Q: What does ML-r2SCAN meta-GGA give for melt-quenched amorphous GeO2-Ta2O5 (molar ratio 76.5:23.5) (remark: a learned potential made the glass)?
A: The energy of formation is -2.45 eV atom⁻¹.